Wherever a method is named below, the value is a machine-learned estimate of what it would give, not a calculation or measurement. Some random noise has been added.

Turning to the vacancy-centred As2MgV cluster in Si (Fd-3m) (remark: all defects neutral), the ML-estimated HSE06 overall binding energy amounts to 6.2 eV.
The table lists the ML-estimated r2SCAN work of separation (relaxed separated slabs minus the joined interface, per unit area, with the impurity on its preferred side) for the W(110)/S-ended Ti2SC(0001) (211 MAX structure) stack with S impurities at 9.0e14 cm⁻² between the layers (remark: not checked against measurements) as 0.1 J/m2.
The ML-estimated r2SCAN value of the dopant segregation energy (best interface site relative to the semiconductor interior, negative if the interface is preferred) for the S_i defect where Be meets Si(110) (remark: an idealized interface) is -1.83 eV.
Method: ML-estimated r2SCAN; property: interface segregation energy; structure: a single Se atom replacing Si at the boundary between Si(110) and a film of VN (remark: an idealized interface); value: -0.93 eV.
The ML-estimated r2SCAN prediction for the interface segregation energy (lowest-energy interface site minus semiconductor bulk site) of N substituting for Si at the buried interface of Pd-covered Si(001) (remark: an idealized interface) is -2.60 eV.
The table lists the ML-estimated r2SCAN best-site segregation energy for an interstitial Au atom where Ru meets Ge(111) (remark: an idealized interface) as -2.50 eV.
Applied to a vacant N site immediately neighbouring one Sb atom in place of a host B atom in cubic BN, ML-estimated HSE06 gives the neutral-state binding energy as 6.5 eV.
Result for the dopant-decorated vacancy Sn2SbV in silicon, ML-estimated HSE06 level, cluster binding energy (isolated neutral vacancy and dopants minus the neutral cluster): 3.0 eV.
Our ML-estimated HSE06 estimate of the binding energy (separated minus paired, all defects neutral) for the Zr-on-W substitution and one Sb atom in place of a host Se atom in adjacent positions in the bulk 2H-WSe2 lattice is 0.3 eV.
Note that the ML-estimated r2SCAN relaxed separation work (lower of the values for leaving the impurity on the film or on the substrate) for Cu(111) on B-ended aluminium diboride-type NbB2(0001) with N at an areal density of 13.4 nm^-2 where the two meet (remark: not checked against measurements) is 0.1 J/m².
